ML estimates for real and hypothetical materials (not first-principles results):

compound  space group  system  theory  remark  result
amorphous Ge25Ga23Se52  -  -  ML-r2SCAN+rVV10  a learned potential made the glass  gravimetric density 4.82 g/cc
C9H6Cd2B3O7  P2_1  -  ML-r2SCAN+rVV10  -  average electron effective mass 4.9 m0
GaSb/InAs0.25P0.75 on InP(110)  -  -  ML-HSE06 + SOC  this method failed a lab check  conduction band offset E_c(second layer) − E_c(first layer) -0.47 eV
K2RuSn4 intermetallic  I4/mcm  -  ML-r²SCAN  -  modulus of rigidity 16.7 GPa
Cs2HgSnSe2S2  C2/c  -  ML-r²SCAN  -  r2SCAN high-frequency relative permittivity 4.56
Cu14Ni10Pd45Pt intermetallic  P-62m  -  ML-r²SCAN  -  B_0 181 GPa
C14H19IN2  P-1  temperature: 300  ML-r2SCAN+rVV10  -  isotopically pure average lattice thermal conductivity at 300 K (r2SCAN, BTE) 1.20 W/mK
ZnxCd1−xSe (x = 0.1875)/GaAs heterojunction on Zn0.375Cd0.625S(001)  -  -  ML-HSE06 + SOC  this method failed a lab check  valence band offset E_v(first layer) − E_v(second layer) -0.70 eV
BaPt4Al6 intermetallic  P-6m2  -  ML-r²SCAN  -  ħω_p 4.69 eV
CaRuSn3 intermetallic  Pm-3n  neutral vacancy on the Ru sublattice (V_{Ru}), Ru-rich growth conditions  ML-r²SCAN  -  formation energy E_f 1.30 eV
magnesium scandium sulfide (MgSc2S4)  Cmmm  -  ML-r2SCAN+rVV10  -  isotopically pure average lattice thermal conductivity at 300 K (r2SCAN, BTE) 8.4 W/mK
Ba2BSe4  Cmcm  (001) face  ML-r²SCAN  -  workfunction 4.67 eV
TiZn2 on 6H-SiC(000-1)  -  -  ML-r2SCAN with HSE06 band edges  this method failed a lab check  n-type Schottky barrier height 1.08 eV
Ru3Au intermetallic  P6_3/mmc  neutral vacancy on the Au sublattice (V_{Au}), Au-rich growth conditions  ML-r²SCAN  -  formation energy E_f 1.27 eV
film of cubic AlSb (110) on rhombohedral Ba2PCl (10-14)  -  -  ML-r2SCAN+rVV10 with HSE06 band edges  -  valence band offset E_v(film) − E_v(substrate) 0.59 eV
TaAl3 on c-BN(001)  -  -  ML-r2SCAN with HSE06 band edges  this method failed a lab check  n-type Schottky barrier height 2.99 eV
P-3m1 TiTe2(0001) on P-421m KYTe2(101)  -  -  ML-r2SCAN+rVV10 with HSE06 band edges  this method failed a lab check  n-type Schottky barrier height 1.44 eV
H-doped Mo at 650 K  -  -  ML-r²SCAN  -  intergranular segregation free energy -0.84 eV
Se71S23P6 glass  -  -  ML-r²SCAN  a learned potential made the glass  low-frequency dielectric constant 7.23
In0.1875Ga0.8125P0.8125Sb0.1875/Si on In0.5Ga0.5P(001)  -  -  ML-HSE06 + SOC  this method failed a lab check  valence band offset E_v(first layer) − E_v(second layer) 0.09 eV
La3YSi4O14  P1  -  ML-r²SCAN  -  average electron effective mass 14.1 m0
SiGe2C3  P2_1/c  substitutional Fe on the Ge site (Fe_{Ge}), under the most favorable growth conditions for the defect  ML-r2SCAN with HSE06 band edges  further charges may be stable  formation energy (E_F = E_g/2) 2.84 eV
DyLuY2Ga2 intermetallic  P3m1  -  ML-r²SCAN  -  r2SCAN plasma frequency 2.14 eV
bilayer Ca2CuO2I2  -  -  ML-r2SCAN+rVV10  this method failed a lab check  work of adhesion 0.254 J/m²
β-(AlxIn1−x)2O3 (x = 0.75)/β-(AlxGa1−x)2O3 (x = 0.25) heterojunction on β-Ga2O3(010)  -  -  an ML model of a dielectric-dependent hybrid + SOC  this method failed a lab check  valence band offset E_v(first layer) − E_v(second layer) -0.32 eV
barium technetium oxide (Ba3Tc2O7)  I4/mmm  (112) face  ML-r²SCAN  -  surface energy γ 1.20 J/m²
Cu3(BO3)P  P6_3/mmc  antisite O on the P sublattice (O_{P}), under the most favorable growth conditions for the defect  ML-r2SCAN with HSE06 band edges  further charges may be stable  formation energy (E_F = E_g/2) 3.23 eV
NaMn3Hg4Ti intermetallic  P6/mmm  (10-13) face  ML-r²SCAN  -  surface energy γ 0.73 J/m²
Pm-3m VIr3(100) on F-43m CdS(110)  -  -  ML-r2SCAN+rVV10 with HSE06 band edges  this method failed a lab check  n-type Schottky barrier height -0.09 eV
film of tetragonal Pb2ZrTiO6 (100) [perovskite (110)] on tetragonal Ba2ZrS4 (001)  -  -  ML-r2SCAN+rVV10 with HSE06 band edges  -  valence band offset E_v(film) − E_v(substrate) -0.52 eV
CuPO3  R-3  (20-25) face, from the bulk band edges  ML-r²SCAN  -  ionisation energy 5.68 eV
Zr  P6_3/mmc  dilute Fe dopant  ML-r²SCAN  -  enthalpy of dissolution of the solute from its elemental form 1.05 eV